Formula, Symmetry, System, Method, Remark, Result
Pd8Pt2Ga, Imm2, -, ML-r2SCAN, -, incompressibility 194 GPa
interface between Cr(110) and V2C(111), -, -, ML-r2SCAN+rVV10, this method failed a lab check, ideal work of separation (W_sep) 3.79 J/m^2
ML MoSe2 supported on Nb2CS2, -, -, ML-r2SCAN+rVV10, -, unrelaxed work of separation W_sep 0.37 J/m^2
NiSb2 on AlN(0001), -, -, ML-r2SCAN, -, interfacial energy per unit area (γ_int) 2.13 J/m^2
Ta3Be–SiO2 interface, -, -, ML-r2SCAN, a learned potential made the glass; this method failed a lab check, "Φ_m,eff 4.04 eV"
Pm-3m ErMg(100) on a P-3m1 SrMg2Bi2(0001) substrate, -, -, ML-r2SCAN+rVV10 with HSE06 band edges, this method failed a lab check; 4f levels left out, Φ_Bn 0.15 eV
Zr, No. 191, dilute Co solute, ML-r2SCAN, -, heat of solution with respect to the pure elemental solute 0.89 eV
CaCdSe2, R-3m, (0001) surface, ML-r2SCAN+rVV10, -, VBM depth below vacuum 5.87 eV
Im-3m Cs(110) on a Pm-3m RuLa(110) substrate, -, -, ML-r2SCAN+rVV10, this method failed a lab check, separation work 0.62 J/m^2
C8H7O2RbGe, No. 2, -, ML-r2SCAN+rVV10, -, m_h* 10.4 mₑ
IrRuEr2, No. 204, -, ML-r2SCAN, -, electron-phonon resistivity at 300 K 5.9 μΩ cm
Al0.66Si0.34O0.94N0.49 glass, -, -, ML-HSE06, a learned potential made the glass, predicted E_g (with band tails) 4.23 eV
AuIrLi2 (210), No. 216, -, ML-r2SCAN, -, specific surface energy 1.15 J/m^2
monolayer WSe2 on RuO2(110), -, -, ML-r2SCAN+rVV10 with HSE06 band edges, this method failed a lab check, Φ_Bn 1.63 eV
P6/mmm ThIr5(0001) on a R3m MoS2(0001) substrate, -, -, ML-r2SCAN+rVV10 with HSE06 band edges, this method failed a lab check, Φ_Bn 0.61 eV
P4/mmm MnPt(001) on P-4m2 InGaSb2(100) [zincblende (110)], -, -, ML-r2SCAN+rVV10 with HSE06 band edges, this method failed a lab check, Φ_Bn -0.13 eV
Ru2Sn3Zn10N10O5, No. 14, -, ML-r2SCANh, -, static k value 15.3
amorphous Ta59W30Ge11 oxide, -, -, ML-r2SCAN+rVV10, a learned potential made the glass, density ρ 6.35 g/cc
As3P4 (2L), -, -, ML-r2SCAN+rVV10, this method failed a lab check, interfacial work of separation 0.296 J/m^2
Ge/In0.25Al0.625Ga0.125P heterojunction on ZnSe(001), -, -, ML-HSE06 + spin-orbit coupling, this method failed a lab check, band offset VBM(first layer) − VBM(second layer) 1.38 eV
La4Zn11Si2Ni2, No. 3, -, ML-r2SCAN, -, formation energy per atom -0.43 eV atom⁻¹
SnTi5Hf5CoGdCa3O28, No. 1, -, ML-r2SCAN+rVV10, -, predicted E_g 2.19 eV
Hf4BN3, C2/m, -, ML-r2SCAN, -, incompressibility 252 GPa
VF3, No. 12, -, ML-HSE06, -, predicted E_g 3.16 eV
β-(Al0.375Ga0.625)2O3/β-Al0.25In0.25Ga1.5O3 heterojunction on β-In0.25Ga1.75O3(001), -, -, an ML model of a dielectric-dependent hybrid + spin-orbit coupling, this method failed a lab check, band offset VBM(first layer) − VBM(second layer) -0.02 eV
PdBaSi4, No. 12, -, ML-r2SCAN, -, G-modulus 45.4 GPa
BeCu2O4, No. 62, -, ML-r2SCAN, -, G-modulus 100 GPa
GaP/In0.125Ga0.875As0.4375P0.5625 heterojunction on GaAs(001), -, -, ML-HSE06 + spin-orbit coupling, this method failed a lab check, band offset VBM(first layer) − VBM(second layer) -0.09 eV
CuSc4Si (321), No. 97, -, ML-r2SCAN, -, specific surface energy 1.44 J/m^2
interface between Ce(111) and LaGaO3(120), -, -, ML-r2SCAN+rVV10 with HSE06 band edges, -, Φ_Bn 1.52 eV
"SnO2–ZrO2–In2O3–SiO2 glass (64.2 mol% SnO2, 22.5 mol% ZrO2, 7 mol% In2O3, 6.4 mol% SiO2)", -, -, ML-r2SCAN+rVV10, a learned potential made the glass, E 123 GPa
amorphous Zr82Sr15Sc3 oxynitride with 20% N, -, -, ML-r2SCAN+rVV10, a learned potential made the glass, density ρ 5.26 g/cc